Approximate values from a learned model for real and hypothetical materials (not simulated directly):

ML-r2SCAN+rVV10 with HSE06 band edges run on Tl3SbS3 in R3m, O on S's site, in the growth that favours it most (remark: further charges may be stable) finished: charge-state +2 formation energy (EF at the VB maximum) = 0.76 eV
ML-r2SCAN+U+rVV10 run on PdVF6 in P-1 finished: Debye temperature θD from the average phonon frequency = 559 K